# Output of a DFT surrogate for materials that may not exist (not first-principles results)

When a Ge atom occupying a Ga lattice site (Ge_Ga) in gallium(III) arsenide [F-43m] is calculated with ML-r2SCAN with HSE06 band edges (remark: further charges may be stable), the (0/+) donor level above the valence band is 1.34 eV. We ran ML-DFT (r2SCAN) on La6CoPd2Pt [Pmma] and found that its estimated E_gap is 0.00 eV.